Properties predicted by machine learning for possibly hypothetical materials.

1. LaZnGa4 in Cmcm: ML-r²SCAN lowest plasmon 13.4 eV
2. HoAl13 in Fm-3c: ML-r²SCAN lowest plasmon 15.6 eV
3. SrMo2Ir2 in I4/mmm: ML-r²SCAN lowest plasmon 12.8 eV
4. Y2PdPt3Ga4 in P-4m2: ML-r²SCAN lowest plasmon 14.2 eV
5. AuZn3Sb in C2/m: ML-r2SCAN+rVV10 lowest plasmon 12.5 eV
6. CaMnNb2N4 in Cmcm: ML-r²SCAN lowest plasmon 15.1 eV
7. LaAg3Al7 in P-3: ML-r²SCAN lowest plasmon 13.3 eV
8. Sc4BiTe2 in Cmcm: ML-r2SCAN+rVV10 lowest plasmon 16.2 eV
9. Y2PdPb6 in Fm-3m: ML-r²SCAN lowest plasmon 12.5 eV
10. LaNiCuIn5 in Imm2: ML-r²SCAN lowest plasmon 12.0 eV
11. AgPdZn5 in P4/mmm: ML-r²SCAN lowest plasmon 11.3 eV
12. Mg5ZnAg2 in P63/mmc: ML-r²SCAN lowest plasmon 9.9 eV
13. Ba4BiZn6 in P-6m2: ML-r²SCAN lowest plasmon 9.5 eV
14. Zr4Ga2MoP3 in P2: ML-r²SCAN lowest plasmon 18.7 eV
15. Cr4Ga3Sn3 in P3m1: ML-r²SCAN lowest plasmon 15.3 eV
16. SrSc2Te3 in Immm: ML-r2SCAN+rVV10 lowest plasmon 11.8 eV